Rough figures, taken from calculations and perturbed at random

{"formula": "m-HfO₂", "case": "defect pair of Si on the Hf site and Mg on the Hf site", "xc": "approximate HSE06", "remark": "the host may rearrange around Mg_Hf–Si_Hf(0)", "binding energy (positive if they attract) (Mg_Hf(0) + Si_Hf(0) → Mg_Hf–Si_Hf(0)) [eV]": 1.54}